| Formula | Symmetry | System | Functional | Remark | Result |
|---|---|---|---|---|---|
| Ba3P4(110) [Fdd2]/SrTiN2(001) [P4/nmm] heterostructure | - | - | ML-r2SCAN+rVV10 with HSE06 band edges | - | barrier height for holes going from Ba3P4 to SrTiN2 0.17 eV |
| amorphous Sb31Sc9Te60 | - | - | ML-r2SCAN+rVV10 | a learned potential made the glass | tensile modulus 22.5 GPa |
| PdHg(110) [P4/mmm] on a TbZn(111) [Pm-3m] substrate | - | - | ML-r2SCAN+rVV10 | this method failed a lab check | work of separation 2.92 J/m² |
| SnMg2Sb4 | Imma | nickel on the magnesium site, Δμ at the growth limit of lowest defect ΔHf | ML-r2SCAN with HSE06 band edges | further charges may be stable | formation energy for EF in the middle of the band gap 1.35 eV |
| crystalline Ti3TaC4–amorphous Al2O3 interface, with 2 interfacial O atoms per nm² | - | - | ML-r2SCAN | a learned potential made the glass | work of adhesion Wad for rigid separation 2.65 J/m² |
| amorphous Fe70Si17Zr13 | - | - | ML-r2SCAN | a learned potential made the glass | energy of formation from the elements -0.11 eV atom⁻¹ |
| BiCo3La3 | P63/m | (11-20)-oriented surface | ML-r2SCAN | - | E_surf 0.79 J/m² |
| N11H8Br2 | P-1 | - | ML-r2SCAN+rVV10 | - | conduction-band effective mass 8.3 mₑ |